## Si(100) covered by TiAl₃, with Ca segregation
ML-r²SCAN with HSE06 band edges results
remark: this method failed a lab check
Schottky barrier Φn: 0.20 eV

## C₁₀H₂₆O₆P₂Sn (P1̄, no. 2)
ML-r2SCAN meta-GGA results
remark: without LO-TO splitting
highest Γ-point phonon frequency: 3259 cm-1

## a-Al-La-Si-O (cation ratio Al:La:Si = 40:40:20)
ML-r2SCAN meta-GGA results
remark: a learned potential made the glass
formation energy per atom: -3.37 eV atom⁻¹

## Na5WSbS8 (P-4), at 300 K
ML-r²SCAN+rVV10 results
lattice contribution to thermal conductivity in the isotopically pure limit: 0.46 W/(m K)